ML-r2SCAN predicts that a neutral Ac vacancy in Ac2 O3 in Ia-3 (Ac-rich) has an energy of formation of 12.3 eV.
an ML model of the study of adsorption in HSE06 (starting from r2SCAN's structures) gives the Hf1 O4 Sn1(001) surface in P2_12_12 a hydrogen adsorption energy calculated with the HSE06 hybrid functional of -0.7 eV.